Surrogate-model predictions

At the surrogate r2SCAN+rVV10 level, the Pm-3m FeNi3 (110)/C2/m CuAl (11-2) interface shows a work of separation of 4.07 J/m².